1. CoNiSn (space group Pnma, No. 62): ML-r2SCAN mean phonon frequency 161 cm-1
2. Ta₃Te₂Se₄ (space group P-6m2, No. 187): ML-r2SCAN+rVV10 mean phonon frequency 147 cm-1
3. Rb2TlSbO3 (space group P213): ML-r2SCAN mean phonon frequency 201 cm-1
4. Sm₂SeO₆ (space group C2/c, No. 15): ML-r2SCAN mean phonon frequency 368 cm-1
5. Ag₂Cr₂GeS₆ (space group C2/m, No. 12): ML-r2SCAN mean phonon frequency 223 cm-1
6. ErSbO₄ (space group C2/c, No. 15): ML-r2SCAN mean phonon frequency 370 cm-1
7. V₂O₅ (space group P-1, No. 2): ML-r2SCAN mean phonon frequency 420 cm-1
8. SnGe₅Si (space group Cc, No. 9): ML-r2SCAN mean phonon frequency 194 cm-1
9. HfNiIrGa (space group F-43m, No. 216): ML-r2SCAN mean phonon frequency 146 cm-1
10. Ag₂SnTe₂Se (space group Cmc2₁, No. 36): ML-r2SCAN+rVV10 mean phonon frequency 103 cm-1
11. KCdNi₂(BO₃)₂F (space group P-31c, No. 163): ML-r2SCAN mean phonon frequency 447 cm-1
12. Nb₃Rh (space group P-3m1, No. 164): ML-r2SCAN mean phonon frequency 166 cm-1
13. MgZnCd₃Se₅ (space group C2/c, No. 15): ML-r2SCAN mean phonon frequency 139 cm-1
14. Zr₂N₂O (space group I2₁2₁2₁, No. 24): ML-r2SCAN mean phonon frequency 376 cm-1
15. TlBiPa₂O₈ (space group I-4, No. 82): ML-r2SCAN mean phonon frequency 283 cm-1
16. AlMoO₃ (space group P2₁/m, No. 11): ML-r2SCAN+U mean phonon frequency 430 cm-1
17. YPdBi (space group F-43m): ML-r2SCAN+rVV10 mean phonon frequency 118 cm-1
18. Na₄CoSi₂S₇ (space group C2, No. 5): ML-r2SCAN mean phonon frequency 226 cm-1
19. BaCaMn2O6 (space group P63/mmc): ML-r2SCAN+U mean phonon frequency 354 cm-1
20. Ta₅CuTe (space group F-43m, No. 216): ML-r2SCAN mean phonon frequency 137 cm-1
21. Mg2CdZn2S5 (space group I-42m): ML-r2SCAN mean phonon frequency 218 cm-1
22. ZrSb (space group P6₃/mmc, No. 194): ML-r2SCAN+rVV10 mean phonon frequency 145 cm-1
23. Zr₂SnN (space group P6₃/mmc, No. 194): ML-r2SCAN mean phonon frequency 232 cm-1
24. K₂CrF₄ (space group P2₁/c, No. 14): ML-r2SCAN+U mean phonon frequency 210 cm-1
25. TiV(SbO₄)₃ (space group R3c, No. 161): ML-r2SCAN mean phonon frequency 400 cm-1
26. K₂Ni₂O₃ (space group I4₁/amd, No. 141): ML-r2SCAN mean phonon frequency 286 cm-1
27. CaNNbO₅ (space group Pbca, No. 61): ML-r2SCAN mean phonon frequency 439 cm-1
28. CaNi(CO₃)₂ (space group R-3, No. 148): ML-r2SCAN+U mean phonon frequency 564 cm-1
29. PuTe₃ (space group P2₁/m, No. 11): ML-r2SCAN+rVV10 mean phonon frequency 92 cm-1
30. KRbMgGeTe₄ (space group I-42m, No. 121): ML-r2SCAN+rVV10 mean phonon frequency 115 cm-1
31. Mg2SiO4 (space group P4122): ML-r2SCAN mean phonon frequency 476 cm-1
32. Ca₆TaNi₁₅B₁₄ (space group Imm2, No. 44): ML-r2SCAN mean phonon frequency 333 cm-1